Estimated by a model fitted to DFT

compound, functional, remark, work of separation per unit area [J/m^2]
I4/m Zr5Te4(100) on Im-3m Mo(111), estimated r2SCAN+rVV10, -, 2.4
bismuth(01-12) [R-3m] on gallium oxide (0001) [R-3c], estimated r2SCAN+rVV10, this method failed a lab check: work of separation, 0.64
zinc monoantimonide (100) [Pbca] on sodium chloride (110) [Fm-3m], estimated r2SCAN+rVV10, -, 0.18
R-3m LiPb(11-20) on Cmc21 Ag2GeS3(110), estimated r2SCAN+rVV10, this method failed a lab check: work of separation, 1.08
zinc monoarsenide (100) [Pbca] on boron nitride (110) [F-43m], estimated r2SCAN+rVV10, -, 0.48
gallium antimonide (110) [F-43m] on iron trigallide (101) [P4_2/mnm], estimated r2SCAN+rVV10, -, 1.73
Pt2B(0001) [P6_3/mmc] on titanium silicon carbide (0001) [P6_3/mmc], estimated r2SCAN+rVV10, -, 6.07
neodymium oxysulfide (0001) [P-3m1] on mercuric fluoride (111) [Fm-3m], estimated r2SCAN+rVV10, -, 1.74
P6322 Ni3N(10-11) on Fm-3m Ni(111), estimated r2SCAN+rVV10, -, 3.85
Pm-3m LaPb3(111) on P-3m1 Hf2N2S(0001), estimated r2SCAN+rVV10, this method failed a lab check: work of separation, 1.18
tin dioxide (100) [P4_2/mnm] on gallium phosphide (110) [F-43m], estimated r2SCAN+rVV10, -, 1.31
I4/mmm Ca4Sb2O(001) on Pa-3 RuTe2(100), estimated r2SCAN+rVV10, -, 0.62